# A fitted model's guesses for materials that may not exist

an ML model of the study of adsorption in HSE06 (starting from r²SCAN's structures) run on triclinic Cu2GaInO4(1 0 -1) slab (P-1) finished: CO adsorption energy (HSE06) = -0.60 eV
ML-DFT (r2SCAN) run on InMg2S4 (Fd-3m) finished: estimated Eg = 0.00 eV